Approximate values from a learned model (not calculations)

Compound, Symmetry, System, Method, Ionization potential [eV]
(101̄) Rb₂NaMnO₄ surface, "P2₁/m, #11", from the bulk band edges, ML-r²SCAN+U, 3.43